Predictions of a model fitted to DFT for real and hypothetical materials (not first-principles results).

At the ML-r2SCAN+rVV10 level, Rh(111) on Mo2C(110) (ζ-Fe2N structure) (remark: this method failed a lab check) shows a work of separation of 4.69 J/m².
According to ML-r2SCAN+rVV10, the Ta-terminated 211 MAX-type Ta2AlC(0001)–TiN(001) interface (remark: this method failed a lab check) has a work of separation of 2.99 J/m².
At the ML-r2SCAN+rVV10 level, the orthorhombic perovskite-type LaGaO3(010)–RuAl(110) interface (remark: this method failed a lab check) shows a work of separation of 2.41 J/m².
According to ML-r2SCAN+rVV10, the N-terminated TaN(10−12) (tungsten carbide type)–Rh(001) interface (remark: this method failed a lab check) has a work of separation of 3.14 J/m².